According to ML-r2SCAN, crystalline NbTaC2/a-HfSiO4, with 4.5 interfacial O atoms per nm² (remark: a learned potential made the glass; this method failed a lab check) has an effective gate work function φ_m,eff of 4.21 eV.
According to ML-HSE06 + SOC, the Ga0.875In0.125P–MgSe0.5S0.5 heterointerface, (110) orientation, at the in-plane lattice constant of Ge (remark: this method failed a lab check) has a CBO (second layer − the first layer) of 0.30 eV.
According to ML-r²SCAN+rVV10, monolayer SnS on Mg(10-10) has an unrelaxed interfacial cleavage energy of 0.66 J/m2.
According to ML-HSEsol, Sn2MgLiSe6 (Cc) has a high-frequency dielectric constant of 6.23.
According to an ML model of a dielectric-dependent hybrid + SOC, Ba0.5Sr0.5Zr0.75Ti0.25O3/SrTiO3 on SrTiO3(001) (remark: this method failed a lab check) has a CBO (second layer − the first layer) of -0.60 eV.
According to ML-r2SCAN, Fe5Mn4SiB3 (P-1) has an electrical resistivity at 300 K of 64 micro-ohm cm.
According to ML-HSE06, a P vacancy in Mn3P4S3Br3 (Pnma) (remark: further charges may be stable) has an acceptor level (0/-) above E_v of 1.24 eV.
According to ML-r2SCAN, an Yb3Ge5/silicon(111) Schottky junction, with interfacial Ba has a specific interface energy γ_i of 0.25 J/m2.